Zn14H14Sb2 (R-3m, rhombohedral) / ML-r2SCAN+SOC / magnitude of the valence-band spin splitting: 0.00 meV
B7H4O2ClF (P1, triclinic) / ML-r2SCAN+SOC / magnitude of the valence-band spin splitting: 0.01 meV
C23H28BrO3V (P1, triclinic) / ML-r2SCAN+SOC / magnitude of the valence-band spin splitting: 1.00 meV
MnGaOF5 (Pbcm, orthorhombic) / ML-r2SCAN+SOC / magnitude of the valence-band spin splitting: 0.00 meV
HgRbFrBr4 (P21/m, monoclinic) / ML-r2SCAN+SOC / magnitude of the valence-band spin splitting: 0.00 meV
Na5RbK2B2Br14 (P-421m, tetragonal) / ML-r2SCAN+SOC / magnitude of the valence-band spin splitting: 0.00 meV
C8H11Cl2AsPtSe (P-1, triclinic) / ML-r2SCAN+SOC / magnitude of the valence-band spin splitting: 0.00 meV
HfSeS4 (P2/m, monoclinic) / ML-r2SCAN+SOC / magnitude of the valence-band spin splitting: 0.00 meV
N13H14Cl2 (Pba2) / ML-r2SCAN+SOC / magnitude of the valence-band spin splitting: 0.02 meV
germanium carbide (GeC) (F-43m, cubic) / ML-r2SCAN+SOC / magnitude of the valence-band spin splitting: 0.02 meV
SrTlCl3 (Pnma, orthorhombic) / ML-r2SCAN+SOC / magnitude of the valence-band spin splitting: 0.00 meV
Zn2CdMg2S5 (I-4m2, tetragonal) / ML-r2SCAN+SOC / magnitude of the valence-band spin splitting: 0.00 meV
Ti2PbRb2Te6 (C2/m, monoclinic) / ML-r2SCAN+SOC / magnitude of the valence-band spin splitting: 0.00 meV
Ba2SrCrN4 (Pmmn) / ML-r2SCAN+SOC / magnitude of the valence-band spin splitting: 0.00 meV
AsPS3O7 (P-1, triclinic) / ML-r2SCAN+SOC / magnitude of the valence-band spin splitting: 0.00 meV
KC3O5N4H (P-1, triclinic) / ML-r2SCAN+SOC / magnitude of the valence-band spin splitting: 0.00 meV
SnPbTl2Cl6 (Pmmn, orthorhombic) / ML-r2SCAN+SOC / magnitude of the valence-band spin splitting: 0.00 meV
Se6H2O2F4 (P21/c, monoclinic) / ML-r2SCAN+SOC / magnitude of the valence-band spin splitting: 0.00 meV
AgBa4Sb3O12 (Im-3m, cubic) / ML-r2SCAN+SOC / magnitude of the valence-band spin splitting: 0.00 meV
YC2BrO6 (C2/c) / ML-r2SCAN+SOC / magnitude of the valence-band spin splitting: 0.00 meV
SbO5As (P212121, orthorhombic) / ML-r2SCAN+SOC / magnitude of the valence-band spin splitting: 0.01 meV
InLi3P2 (I-42d, tetragonal) / ML-r2SCAN+SOC / magnitude of the valence-band spin splitting: 0.05 meV
GaY2Rb3P3N9 (P21, monoclinic) / ML-r2SCAN+SOC / magnitude of the valence-band spin splitting: 0.11 meV
InLi5I3Cl3 (P2, monoclinic) / ML-r2SCAN+SOC / magnitude of the valence-band spin splitting: 3.25 meV
O10H6N8 (P21/c, monoclinic) / ML-r2SCAN+SOC / magnitude of the valence-band spin splitting: 0.00 meV
PtNb2Na8S10 (C2/c, monoclinic) / ML-r2SCAN+SOC / magnitude of the valence-band spin splitting: 0.00 meV
SrCaMgSbAs (Cmc21) / ML-r2SCAN+SOC / magnitude of the valence-band spin splitting: 29.04 meV
ScBeRbTe3 (Cmcm, orthorhombic) / ML-r2SCAN+SOC / magnitude of the valence-band spin splitting: 0.00 meV
BaBe2S3 (Cmcm) / ML-r2SCAN+SOC / magnitude of the valence-band spin splitting: 0.00 meV
C12H12AlBr3N2 (P-1, triclinic) / ML-r2SCAN+SOC / magnitude of the valence-band spin splitting: 0.00 meV
Sc4Y2Si6O21 (C2, monoclinic) / ML-r2SCAN+SOC / magnitude of the valence-band spin splitting: 0.05 meV
SbP4 (P41212, tetragonal) / ML-r2SCAN+SOC / magnitude of the valence-band spin splitting: 14.90 meV